A fitted model's guesses for materials that may not exist (not calculations)

Formula & Space group & Case & Functional & Remark & Result \\
\hline
InP1−xSbx (x = 0.0625)–MgSe1−xTex (x = 0.125) heterointerface, coherently strained to (001)-oriented InP & - & - & ML-HSE06 + spin-orbit coupling & this method failed a lab check & hole barrier from the first layer into the second 1.1 eV \\
N12H8Ca2O6 & P2_1/c, #14 & - & ML-r²SCAN+rVV10 & - & mean electron effective mass 6 electron masses \\
NaSr2I5 & Cmcm, #63 & - & ML-DD-RSH-CAM with spin-orbit coupling & - & estimated band gap 5.9 eV \\
amorphous Al49Si40Sr7Ta4 oxynitride with 28% N & - & - & ML-r2SCAN meta-GGA & a learned potential made the glass & estimated gap with tail states 3.3 eV \\
ordered TiSe1.5S0.5 & C2/m, #12 & - & ML-r²SCAN+rVV10 & - & estimated band gap 0.0 eV \\
CaTi6Zn4 & R-3m, #166 & - & ML-r2SCAN meta-GGA & - & shear modulus 45 GPa \\
RbI2O4F7 (2L) & - & - & ML-r²SCAN+rVV10 & this method failed a lab check & work of separation 0.31 J/m² \\
potassium metaniobate (KNbO3) & P2/c, #13 & neutral vacant niobium site, Nb-rich & ML-r2SCAN meta-GGA & - & formation energy 13.5 eV \\